Properties predicted by machine learning for known or invented materials:

* Mg₂F₃Br (P3̄m1, #164): ML-HSE06 optical dielectric constant 2.4
* AlAsS4 (P-42c): ML-HSE06 optical dielectric constant 4.3
* CaSr₃Si₂ (Pmc2₁, #26): ML-r2SCAN optical dielectric constant 13
* SnRhS (P2₁2₁2₁, #19): ML-r2SCAN optical dielectric constant calculated with r2SCAN 25